gold (111) in contact with rutile-type magnesium fluoride (110) was studied in ML-r2SCAN+rVV10 with HSE06 band edges, where its n-type Schottky barrier height equals 3.52 eV.

Within ML-HSE06 + spin-orbit coupling, the InAsP (P content 75%)/In0.3125Al0.1875Ga0.5As0.5625P0.4375 interface on a (110) InP substrate (remark: this method failed a lab check) is found to have a ΔEc (In0.3125Al0.1875Ga0.5As0.5625P0.4375 relative to InAs0.25P0.75) of 0.09 eV.

RhSn4 [P3121] was studied in ML-r2SCAN (remark: without LO-TO splitting), where its highest optical phonon frequency at Γ equals 189 1/cm.

Within ML-r2SCAN, the Nb-V-Rh compound Nb2V3Rh [#194] is found to have a ħω_p of 3.15 eV.

the La-Pd-Au compound LaPd5Au4 [#83] was studied in ML-r2SCAN, where its bulk resistivity at room temperature equals 14.2 μΩ-cm.

glassy phosphorus-tellurium-selenium (7 at.% P, 36 at.% Te and 57 at.% Se) was studied in ML-r2SCAN+rVV10 (remark: a learned potential made the glass), where its E equals 15.7 GPa.

the Sm-Ru-Zn compound SmRuZn [#62] was studied in ML-r2SCAN, where its bulk resistivity at room temperature equals 52 μΩ-cm.

RbZn(SO4)Cl [#13] was studied in ML-r2SCAN, where its estimated band gap Eg equals 5.36 eV.

Within ML-r2SCAN+rVV10 with HSE06 band edges, Pmmn Ag3Sn(100) on Fm-3m CsH(100), fit 2 (remark: this method failed a lab check) is found to have an n-type Schottky barrier height of 1.32 eV.

amorphous MgSiO3 on GaN was studied in ML-r2SCAN with hybrid band edges (remark: a learned potential made the glass; this method failed a lab check), where its ΔEc (MgSiO3 relative to GaN) equals 3.03 eV.

the tin (101)/silver indium selenide (110) interface was studied in ML-r2SCAN+rVV10 (remark: this method failed a lab check), where its work of separation W_sep equals 0.66 J/m2.

Within ML-HSE06, La(SO4)Cl [#12] is found to have an estimated band gap Eg of 5.95 eV.